# Machine-learning estimates for real and hypothetical materials (not simulated directly)

Crystal, Space group, System, Method, Remark, Result
Sc5Pb3/AlP(001) interface, -, -, ML-r²SCAN, -, interface energy -0.2 J/m2
hexagonal indium monophosphide, "P6_3mc, no. 186", vanadium dopant on an indium site, ML-r2SCAN+rVV10 with HSE06 band edges, further charges may be stable, (+/0) charge transition level above the VBM 0.0 eV
cubic SrTiO3(110) with a hexagonal Be(0001) overlayer, -, -, ML-r2SCAN+rVV10 with HSE06 band edges, this method failed a lab check, n-SBH 0.1 eV
interface of β-In0.25Al0.75GaO3 with β-In0.5Al1.5O3 (substrate: β-AlIn0.5Ga0.5O3(−201)), -, -, an ML model of a dielectric-dependent hybrid+SOC, this method failed a lab check, conduction band offset ΔEc (positive if lower in β-Al0.75In0.25GaO3) 0.5 eV
interface of KTaO3 with KNb0.75Ta0.25O3 (substrate: PbHf0.75Ti0.25O3(001)), -, -, an ML model of a dielectric-dependent hybrid+SOC, this method failed a lab check, conduction band offset ΔEc (positive if lower in KTaO3) -0.6 eV
tetragonal Al1 Ga10 Y4 Zn1, "P4mm, no. 99", -, ML-PBEsol, -, predicted VBM–CBM gap 0.0 eV
orthorhombic Ba2 P2 Zn1, "Cmc2_1, no. 36", -, ML-HSE06, -, high-frequency dielectric constant ε∞ 8
CsY2Te3, P-3m1, -, ML-PBEsol, -, modulus of elasticity in shear 21 GPa
amorphous Te13Sb4Se83, -, -, ML-r2SCAN+D3, a learned potential made the glass, formation energy per atom 0.1 eV per atom
single-layer MoSSe (Se side down) supported on Ti(10-11), -, -, ML-r2SCAN+rVV10 with HSE06 band edges, this method failed a lab check, n-SBH 0.9 eV
monoclinic Li4 Ni3 O8 Sn1, "Cm, no. 8", -, ML-HSE06, -, predicted VBM–CBM gap 1.7 eV
cubic Hf1 Ru3, "Pm-3m, no. 221", "migration of the ruthenium vacancy, path: the easiest", ML-r2SCAN on a learned potential's paths, -, migration energy 1.3 eV
orthorhombic As1 Nb1 O5, "Pnma, no. 62", -, ML-r²SCAN, -, modulus of elasticity in shear 49 GPa
tetragonal Ag2 B1 Ga1 S4, "I-4, no. 82", -, ML-r2SCANh, -, static dielectric constant ε0 9
rhombohedral In2 Te1 Y2, "R-3m, no. 166", -, ML-HSE06, -, predicted VBM–CBM gap 0.0 eV
tetragonal gadolinium sulfofluoride, "P4/nmm, no. 129", at 300 K, ML-r²SCAN, -, isotope-pure lattice thermal conductivity (LTC) 5 W m⁻¹ K⁻¹